La4Sn2C (I4/mmm)
functional: ML-r²SCAN
plasma energy: 0.85 eV

amorphous Se65Ge24Sb11
functional: ML-r2SCAN with HSE06's shift
remark: a learned potential made the glass; this method failed a lab check
estimated E_g (Tauc): 1.65 eV

ScPt on AlSb(001)
functional: ML-r2SCAN with HSE06 band edges
remark: this method failed a lab check
electron Schottky barrier: 0.80 eV

amorphous SiO2/Ga2O3-doped Al2O3 (19.8 mol% SiO2 and 3.6 mol% Ga2O3)
functional: ML-r²SCAN
remark: a learned potential made the glass
ε_s: 8.2

monolayer HfS2 contacted by ZrSiS
functional: ML-r2SCAN+rVV10 with HSE06 band edges
remark: this method failed a lab check
electron Schottky barrier: 0.27 eV

Hf-Ti-Ir compound HfTiIr6 (P6_3/mmc)
functional: ML-r²SCAN
ΔE_f: -0.78 eV/atom

ZnH26C20 (P1)
functional: ML-r2SCAN+rVV10
m_h*: 6.3 m_e

amorphous S42Hf33Ge22As3
functional: ML-r2SCAN+rVV10
remark: a learned potential made the glass
ΔE_form: -1.08 eV/atom

V3Pt4Ge (R-3m), (10-11) surface
functional: ML-r²SCAN
γ_surf: 1.84 J m⁻²

Fe5Sn2Ge3H5O20 (Pm)
functional: ML-r2SCAN+U, without spin-orbit coupling, over all directions
CBM effective mass: 7.2 m_e

SnCo2La2GeC (F-43m)
functional: ML-r²SCAN
ΔE_f: -0.39 eV/atom

Rb2H4TeO6(010) surface (C2/c)
functional: ML-r2SCAN+rVV10
E_vac − E_VBM: 5.37 eV

Ca2ZnN2 (calcium zinc nitride) (I4/mmm), Mn substitutional on Zn (Mn_Zn)
functional: ML-HSE06
remark: further charges may be stable
transition level ε(1−/0) measured from the VBM: 1.05 eV

Re(0001) on SiC(10−10) (4H structure)
functional: ML-r2SCAN+rVV10 with HSE06 band edges
electron Schottky barrier: 1.63 eV

Gd7InMo12O48 (Cm)
functional: ML-HSE06
estimated energy band gap: 5.08 eV

CaRbH2F (P4/mmm)
functional: ML-HSE06
estimated energy band gap: 4.27 eV